At the ML-r²SCAN level, Gd2Sc2CuNiO8 (Pc) shows a mh* of 2.84 m₀. At the ML-r²SCAN+rVV10 level, monoclinic Cs2PbTe4U (P2/m) shows a mh* of 1.23 m₀. According to ML-r²SCAN, hexagonal Al9BO18SrZr (P63/m) has a mh* of 5.5 m₀. According to ML-r²SCAN+U+rVV10, tetragonal I5NiRb2 (I4mm) has a mh* of 0.74 m₀. According to ML-r²SCAN+rVV10, orthorhombic Bi2Ca5Si (Pnma) has a mh* of 0.81 m₀. According to ML-r²SCAN, triclinic CsInO7P2 (P-1) has a mh* of 9.9 m₀. At the ML-r²SCAN level, monoclinic Ag2H6O12TlV3 (P21/c) shows a mh* of 11.7 m₀. According to ML-r²SCAN, monoclinic As4Ba5Li5Na5O35P6 (P21/c) has a mh* of 19.2 m₀. According to ML-r²SCAN, monoclinic IrLi4O6Ti (C2) has a mh* of 4.0 m₀. According to ML-r²SCAN+rVV10, Ba3CdU2S9 (Pc) has a mh* of 7.4 m₀. At the ML-r²SCAN level, tetragonal Be2Cs3H10Rb3 (I4/mcm) shows a mh* of 1.41 m₀. At the ML-r²SCAN+rVV10 level, trigonal CaGeH4 (P3m1) shows a mh* of 0.54 m₀. At the ML-r²SCAN level, monoclinic AsCd2FO4 (C2/c) shows a mh* of 3.3 m₀. At the ML-r²SCAN level, Ag5Pb4P8I5 (C2/m) shows a mh* of 0.69 m₀. At the ML-r²SCAN level, orthorhombic Be2N2OSi (Cmc21) shows a mh* of 1.49 m₀. At the ML-r²SCAN level, monoclinic F5PdPt (C2/c) shows a mh* of 1.14 m₀. At the ML-r²SCAN+U level, tetragonal CoCs2F4 (I4/mmm) shows a mh* of 30.9 m₀. At the ML-r²SCAN level, tetragonal GeS4Si (P-4m2) shows a mh* of 1.25 m₀. According to ML-HSE06 with spin-orbit coupling where it matters, averaged at 300 K, monoclinic Rb2ScTe4Y (P2/m) (carriers: holes) has a HSE06 mean hole effective mass mh* of 0.43 m₀. According to ML-r²SCAN+rVV10, triclinic GaI4KTl2 (P1) has a mh* of 0.60 m₀. At the ML-r²SCAN level, hexagonal S4Sn2Zr (P63/mmc) shows a mh* of 0.51 m₀. According to ML-r²SCAN+rVV10, SnGeTe2 (Pnma) has a mh* of 0.38 m₀. According to ML-r²SCAN+U, orthorhombic F6MnZr (Immm) has a mh* of 10.8 m₀. According to ML-r²SCAN, orthorhombic F4GaRb (Pnma) has a mh* of 15.7 m₀.